Estimates, from a fitted model

# ML-estimated incompressibility [gigapascals]; ML-estimated volume per atom [Å³ per atom]; ML-estimated formation enthalpy [eV/atom]
SrGePd: 67, 23.8, -0.77
In2Ni3P4O16 (space group P21/c): 105, 11.29, -2.2
CoSi(OH)₆: 63, 8.07, -1.5
TiGaPt: 168, 15.28, -0.8
Nd2Ge2O7: 133, 13.26, -2.9
Sr0.95In0.05Se: 46.6, 30.2, -2.3
Ca3Y3Zr6N13: 171, 13.30, -1.9
SrSc₂Ge₂Pt₂: 105, 20.0, -1.1